These calculated values have been blurred a little, so none is exact

crystal & symmetry & case & theory & remark & result \\
\hline
4H-SiC & P63mc & Be on Si's site next to Cl on C's site & approximate HSE06 & - & (0/-1) level measured from the valence band maximum 2.79 eV \\
monoclinic HfO2 & - & Ca_Hf substitutional defect adjacent to substitutional Sn on the Hf site & approximate HSE06 & some electrons of Ca_Hf–Sn_Hf(-4) may be the host's own & binding energy (attraction positive) for Ca_Hf(-2) + Sn_Hf(-2) → Ca_Hf–Sn_Hf(-4) -0.64 eV \\
α-Al2O3 & - & empty Al lattice site directly beside the Ge_Al substitutional defect & approximate HSE06 & Ge_Al–v_Al(-4) may not be converged; Ge_Al–v_Al can rearrange into a lower defect & ε(-2/-4) − E_V 6.58 eV \\
CaF2 & Fm-3m & Pd migration by the interstitial mechanism, fluorite-type, charge +2, unpaired electrons: 2 & approximate HSE06 & r2SCAN's barrier changed by -0.37 eV from the smaller supercell to the larger, so it may not be converged in the cell's size & migration barrier (in all three dimensions) 2.1 eV \\
silicon & - & complex of substitutional Bi on the Si site and an extra Ni atom between lattice sites at nearest-neighbour separation & approximate HSE06 & - & energy lowering upon pairing, Bi_Si(+1) + Ni_i(0) → Bi_Si–Ni_i(+1) 0.14 eV \\
wurtzite GaN & - & Ca on Ga's site next to Sn on Ga's site & approximate HSE06 & - & complex binding energy for total charge 0 0.61 eV \\